Machine-learning estimates, not calculations

{"compound": "baddeleyite (zirconium dioxide)", "system": "complex of a manganese interstitial and antimony incorporated on the zirconium sublattice", "method": "estimated HSE06", "binding energy (positive if they attract) (Fermi level at mid-gap) [eV]": -0.01}
{"compound": "α-quartz SiO2", "space_group": "P3221", "system": "C on O's site next to Ca on Si's site", "method": "estimated HSE06", "binding energy (positive if they attract) (between neutral defects) [eV]": 4.95}
{"compound": "monoclinic hafnia", "space_group": "P2_1/c", "system": "complex of a hydrogen interstitial and selenium incorporated on the oxygen sublattice", "method": "ML-estimated HSE06", "binding energy (positive if they attract) (Se_O(+2) + H_i(+1) → Se_O–H_i(+3)) [eV]": -0.05}
{"compound": "beta-gallium(III) oxide", "system": "complex of a manganese interstitial and hafnium incorporated on the gallium sublattice", "method": "ML-HSE06", "binding energy (positive if they attract) (Hf_Ga(+1) + Mn_i(+2) → Hf_Ga–Mn_i(+3)) [eV]": -0.89}
{"compound": "rutile tin dioxide", "system": "complex of hafnium incorporated on the tin sublattice and gallium incorporated on the tin sublattice", "method": "estimated HSE06", "binding energy (positive if they attract) (Ga_Sn(0) + Hf_Sn(0) → Ga_Sn–Hf_Sn(0)) [eV]": 0.26}
{"compound": "wurtzite aluminum nitride", "space_group": "P6_3mc", "system": "complex of an oxygen interstitial and gallium incorporated on the aluminum sublattice", "method": "ML-HSE06", "binding energy (positive if they attract) (Ga_Al(0) + O_i(0) → Ga_Al–O_i(0)) [eV]": -0.04}
{"compound": "monoclinic ordered Hf0.5Zr0.5O2", "space_group": "Pc", "system": "complex of an iron interstitial and silicon incorporated on the hafnium sublattice, an ordered alloy", "method": "estimated HSE06", "binding energy (positive if they attract) (Fermi level at the host's own trapped hole's level) [eV]": 0.84}